# Values estimated by a neural network (not calculations)

1. Zr3V2As4O18 in Pm: ML-r2SCAN+U (remark: without LO-TO splitting) highest-frequency Γ mode without LO–TO splitting 962 cm^-1
2. Ag2CdZn3Ga2S8 in P1: ML-r2SCAN (remark: without LO-TO splitting) highest-frequency Γ mode without LO–TO splitting 357 cm^-1
3. tetragonal Ac2ZnO4 in #130: ML-r2SCANh (remark: without LO-TO splitting) highest-frequency Γ mode without LO–TO splitting 627 cm^-1
4. CaLaNiTiO6 in Pc: ML-r2SCAN+U (remark: without LO-TO splitting) highest-frequency Γ mode without LO–TO splitting 705 cm^-1
5. hexagonal potassium cobalt formate in #182: ML-r2SCAN+U (remark: without LO-TO splitting) highest-frequency Γ mode without LO–TO splitting 3000 cm^-1
6. orthorhombic Cs10GaAs7 in #53: ML-r2SCAN+rVV10 (remark: without LO-TO splitting) highest-frequency Γ mode without LO–TO splitting 277 cm^-1
7. orthorhombic SnSeS in #62: ML-r2SCAN+rVV10 (remark: without LO-TO splitting) highest-frequency Γ mode without LO–TO splitting 320 cm^-1
8. MgNiBi in F-43m: ML-r2SCAN (remark: without LO-TO splitting) highest-frequency Γ mode without LO–TO splitting 222 cm^-1
9. tetragonal Ba4MgTe5 in #87: ML-r2SCAN (remark: without LO-TO splitting) highest-frequency Γ mode without LO–TO splitting 159 cm^-1
10. tetragonal NH4LaCl4 in #88: ML-r2SCAN (remark: without LO-TO splitting) highest-frequency Γ mode without LO–TO splitting 3450 cm^-1
11. tetragonal Ca3Fe2O6 in #139: ML-PBEsol+U (remark: without LO-TO splitting) highest-frequency Γ mode without LO–TO splitting 695 cm^-1
12. monoclinic Sr2Si6O11N2 in #8: ML-r2SCANh (remark: without LO-TO splitting) highest-frequency Γ mode without LO–TO splitting 1194 cm^-1
13. monoclinic Li3ScRh2O6 in #12: ML-r2SCAN (remark: without LO-TO splitting) highest-frequency Γ mode without LO–TO splitting 599 cm^-1
14. monoclinic BiCdS2Br in #12: ML-r2SCAN (remark: without LO-TO splitting) highest-frequency Γ mode without LO–TO splitting 299 cm^-1
15. monoclinic MgTiN2 in #11: ML-r2SCAN+U (remark: without LO-TO splitting) highest-frequency Γ mode without LO–TO splitting 728 cm^-1
16. orthorhombic Tb3NbMoAu2O11 in #63: ML-r2SCAN (remark: without LO-TO splitting) highest-frequency Γ mode without LO–TO splitting 890 cm^-1